Values estimated by a neural network for known or invented materials (not first-principles results)

With ML-r2SCAN+rVV10 and r2SCAN, we obtain for CdZn3TeSeO2 (I222) a binding energy of the hole polaron of 45 meV. Calculations on CdZn4Ga3 (C2/m) with ML-r²SCAN yield an average interband ε₂ between 800 and 2500 nm of 76. Calculations on Ca2RhFe4Sn3 (P-4m2) with ML-r²SCAN yield a DOS at EF of 0.56 per eV per atom. With ML-r2SCAN+U, we obtain for Mo2CuBa2F14 (C2/c) an energy separation to the next conduction band of the same spin of 0.0 eV.